Estimated by a model fitted to DFT

alpha-quartz GeO<sub>2</sub>, Hf<sub>Ge</sub>-Cr<sub>i</sub> by ML-estimated HSE06 (remark: shallow levels aren't counted) -> charge-state transition level (0/+1) referenced to the VBM 4.04 eV
beta-Ga2O3 (C2/m), C on O's site next to interstitial Cl by estimated HSE06 -> pairing energy (energy released on pairing) for C<sub>O</sub><sup>0</sup> + Cl<sub>i</sub><sup>0</sup> → (C<sub>O</sub>–Cl<sub>i</sub>)<sup>0</sup> 1.01 eV
zinc blende GaAs (#216), Si<sub>As</sub>-Sr<sub>Ga</sub> by ML-estimated HSE06 -> pairing energy (energy released on pairing) for Si<sub>As</sub><sup>-1</sup> + Sr<sub>Ga</sub><sup>0</sup> → (Si<sub>As</sub>–Sr<sub>Ga</sub>)<sup>-1</sup> 0.19 eV
rutile SnO2 (P42/mnm), La on Sn's site next to Mn on Sn's site by estimated HSE06 (remark: shallow levels aren't counted) -> charge-state transition level (0/+1) referenced to the VBM 0.82 eV
Au (#225), gold-vacancy-assisted migration of gold-site phosphorus, fcc by surrogate r2SCAN -> migration barrier 0.29 eV
zinc-blende ZnS (F-43m), Lu on Zn's site next to interstitial Ni by ML-HSE06 (remark: shallow levels aren't counted) -> charge-state transition level (+2/+3) under the CBM 3.2 eV
cubic Sc2O3 (Ia-3), In on Sc's site next to Sc on O's site by estimated HSE06 (remark: shallow levels aren't counted) -> charge-state transition level (0/+1) referenced to the VBM 4.06 eV
tetragonal SrTiO3 (I4/mcm), Li on Sr's site next to Si on Sr's site by estimated HSE06 (remark: shallow levels aren't counted) -> charge-state transition level (+1/+2) referenced to the VBM 0.31 eV
h-BN (P63/mmc), C on B's site next to Mo on B's site by ML-predicted HSE06 -> pairing energy (energy released on pairing) for C<sub>B</sub><sup>0</sup> + Mo<sub>B</sub><sup>-1</sup> → (C<sub>B</sub>–Mo<sub>B</sub>)<sup>-1</sup> 1.15 eV
monoclinic HfO<sub>2</sub>, Ca<sub>Hf</sub>-Ca<sub>Hf</sub> by ML-predicted HSE06 -> pairing energy (energy released on pairing) for Ca<sub>Hf</sub><sup>-2</sup> + Ca<sub>Hf</sub><sup>0</sup> → (Ca<sub>Hf</sub>–Ca<sub>Hf</sub>)<sup>-2</sup> 0.86 eV
Si-I, Pt<sub>Si</sub>-W<sub>Si</sub> by estimated HSE06 -> pairing energy (energy released on pairing) for Pt<sub>Si</sub><sup>-1</sup> + W<sub>Si</sub><sup>+1</sup> → (Pt<sub>Si</sub>–W<sub>Si</sub>)<sup>0</sup> 1.47 eV
4H-SiC (#186), Au<sub>C</sub>-Ga<sub>Si</sub> by estimated HSE06 -> pairing energy (energy released on pairing) for Au<sub>C</sub><sup>+1</sup> + Ga<sub>Si</sub><sup>0</sup> → (Au<sub>C</sub>–Ga<sub>Si</sub>)<sup>+1</sup> 1.59 eV
zincite (ZnO), Ca<sub>Zn</sub>-Y<sub>Zn</sub> by estimated HSE06 -> pairing energy (energy released on pairing) for neutral defects 0.01 eV
Si<sub>2</sub>N<sub>2</sub>O (#36), selenium substituting for nitrogen complexed with a vanadium interstitial by estimated HSE06 -> pairing energy (energy released on pairing) for Se<sub>N</sub><sup>-1</sup> + vanadium<sub>i</sub><sup>0</sup> → (Se<sub>N</sub>–vanadium<sub>i</sub>)<sup>-1</sup> 0.73 eV
quartz (SiO<sub>2</sub>) (#154), Mg<sub>Si</sub>-Fe<sub>i</sub> by ML-HSE06 (remark: shallow levels aren't counted) -> acceptor ionization energy (-1/0) 3.12 eV
2H-WS2 (P63/mmc), C on W's site next to K on W's site by ML-estimated HSE06 -> pairing energy (energy released on pairing) for neutral defects 2.08 eV
ZrHfO<sub>4</sub> (#7), Ge<sub>Hf</sub>-Na<sub>Hf</sub>, an ordered alloy by surrogate HSE06 -> pairing energy (energy released on pairing) for Ge<sub>Hf</sub><sup>-2</sup> + Na<sub>Hf</sub><sup>-3</sup> → (Ge<sub>Hf</sub>–Na<sub>Hf</sub>)<sup>-5</sup> -0.57 eV
wurtzite BeO (#186), F<sub>O</sub>-La<sub>Be</sub> by surrogate HSE06 (remark: shallow levels aren't counted) -> charge-state transition level (0/+2) referenced to the VBM 6 eV
w-AlN, C<sub>Al</sub>-Sn<sub>Al</sub> by ML-predicted HSE06 -> pairing energy (energy released on pairing) for C<sub>Al</sub><sup>-3</sup> + Sn<sub>Al</sub><sup>-1</sup> → (C<sub>Al</sub>–Sn<sub>Al</sub>)<sup>-4</sup> 1.32 eV
CdTe (#216), Ge<sub>i</sub> diffusion, zinc-blende, charge state +1 by surrogate r2SCAN -> migration barrier 0.58 eV
ZrO<sub>2</sub> (#137), Ta<sub>i</sub> diffusion, tetragonal, charge state +5 by ML-estimated r2SCAN -> migration barrier 2.86 eV
zinc blende InP, Sr<sub>In</sub>-Na<sub>i</sub> by ML-estimated HSE06 -> pairing energy (energy released on pairing) for Sr<sub>In</sub><sup>-1</sup> + Na<sub>i</sub><sup>+1</sup> → (Sr<sub>In</sub>–Na<sub>i</sub>)<sup>0</sup> 0.45 eV
GaP (#216), S<sub>i</sub> diffusion, zinc-blende, charge state 0 by estimated r2SCAN -> migration barrier 0.99 eV
anatase TiO2 (I41/amd), Al on Ti's site next to Y on Ti's site by surrogate HSE06 (remark: shallow levels aren't counted) -> charge-state transition level (0/+1) referenced to the VBM 0.73 eV
A-type La<sub>2</sub>O<sub>3</sub>, Cd<sub>La</sub>-Ga<sub>La</sub> by ML-HSE06 (remark: shallow levels aren't counted) -> charge-state transition level (-3/-1) referenced to the VBM 4.45 eV
ceria (CeO<sub>2</sub>) (#225), Ce<sub>O</sub>-Cl<sub>O</sub> by estimated HSE06 (remark: shallow levels aren't counted) -> charge-state transition level (+4/+6) under the CBM 1.36 eV
GaN (P63mc), Fe migration by the vacancy mechanism, wurtzite, on Ga's site, paired with a vacancy of Ga, charge +2 by ML-r2SCAN -> migration barrier 2.9 eV
corundum (Al<sub>2</sub>O<sub>3</sub>), C<sub>O</sub>-N<sub>i</sub> by ML-estimated HSE06 -> pairing energy (energy released on pairing) for C<sub>O</sub><sup>+3</sup> + N<sub>i</sub><sup>+2</sup> → (C<sub>O</sub>–N<sub>i</sub>)<sup>+5</sup> 2.01 eV
bixbyite In<sub>2</sub>O<sub>3</sub>, V<sub>In</sub>-Ni<sub>i</sub> by estimated HSE06 -> pairing energy (energy released on pairing) for neutral defects 3.74 eV
SiGe (#216), interstitial vanadium diffusion, ordered zinc-blende, charge state +2 by estimated HSE06 -> migration barrier 1.47 eV
CaF<sub>2</sub> (#225), I<sub>F</sub>-P<sub>F</sub> by ML-predicted HSE06 -> pairing energy (energy released on pairing) for neutral defects 1.9 eV
α-SnO (P4/nmm), K on Sn's site next to interstitial Be by surrogate HSE06 -> pairing energy (energy released on pairing) for E<sub>F</sub> at midgap 0.75 eV